Machine-learning estimates, not calculations

Formula & Space group & Case & Theory & Result \\
\hline
4H-carborundum & P63mc, hexagonal & beryllium interstitial defect adjacent to nitrogen replacing silicon & estimated HSE & E_bind (N_{Si}^{•} + Be_{i}^{••} -> (N_{Si}–Be_{i})^{•••}, positive means attraction) -0.2 eV \\
monoclinic HfO2 & P21/c & La on Hf's site next to a vacancy of Hf & ML-predicted HSE & E_bind (Fermi level at the host's own trapped hole's level, positive means attraction) 0.36 eV \\